Properties predicted by machine learning for known or invented materials (not calculations)

We ran ML-r²SCAN on tetragonal Ge$_4$IrMg [I4/mcm, tetragonal] and found that its rms Fermi velocity is 6.09 ×10⁵ m/s.

When trigonal CHfSZr [P$\bar{3}$m1, trigonal] is calculated with ML-r²SCAN, the rms Fermi velocity is 6.10 ×10⁵ m/s.

We ran ML-r²SCAN on tetragonal AuPd$_4$Pt$_3$Sr$_2$ [P$\bar{4}$m2, tetragonal] and found that its rms Fermi velocity is 3.67 ×10⁵ m/s.

When tetragonal AuK$_2$ [I4/mcm, tetragonal] is calculated with ML-r²SCAN, the rms Fermi velocity is 6.00 ×10⁵ m/s.

We ran ML-r²SCAN+U on Sr2La4Mn3Fe3O18 [Cm] and found that its rms Fermi velocity is 5.33 ×10⁵ m/s.

When orthorhombic Ga$_2$In$_7$La$_3$ [Cmmm, orthorhombic] is calculated with ML-r²SCAN, the rms Fermi velocity is 5.54 ×10⁵ m/s.

We ran ML-r²SCAN on orthorhombic Cu$_7$NiScSi$_{12}$Zr$_7$ [P2$_1$2$_1$2$_1$, orthorhombic] and found that its rms Fermi velocity is 4.26 ×10⁵ m/s.

We ran ML-r²SCAN on cubic AgAu$_2$CaGa [Im$\bar{3}$m, cubic] and found that its rms Fermi velocity is 8.7 ×10⁵ m/s.